# Learned estimates of DFT results for known or invented materials (not simulated directly)

With ML-r²SCAN+rVV10, we obtain for amorphous In12S51Ga37 (remark: a learned potential made the glass) a ρ of 4.2 g cm⁻³.

With ML-r²SCAN+rVV10, we obtain for amorphous Mo53Ba47 oxide (remark: a learned potential made the glass) a ρ of 5.2 g cm⁻³.

With ML-r²SCAN+rVV10, we obtain for Y0.18Sb0.1Te0.66Se0.06 glass (remark: a learned potential made the glass) a ρ of 5.6 g cm⁻³.

Calculations on Nb0.31Ta0.28Te0.27Ti0.14O2.295 glass with ML-r²SCAN+rVV10 (remark: a learned potential made the glass) yield a ρ of 5.5 g cm⁻³.

With ML-r²SCAN+rVV10, we obtain for Ge0.77K0.23O1.66 glass (remark: a learned potential made the glass) a ρ of 3.7 g cm⁻³.

With ML-r²SCAN+rVV10, we obtain for aluminum lanthanum hafnium oxynitride glass (La/(Al+La+Hf) = 0.37, Hf/(Al+La+Hf) = 0.26, N/(N+O) = 0.17) (remark: a learned potential made the glass) a ρ of 6.2 g cm⁻³.

With ML-r²SCAN+rVV10, we obtain for amorphous Ti66Zr25Sr9 oxide (remark: a learned potential made the glass) a ρ of 4.4 g cm⁻³.

With ML-r²SCAN+rVV10, we obtain for Si0.44Sb0.19Te0.19S0.18 glass (remark: a learned potential made the glass) a ρ of 3.9 g cm⁻³.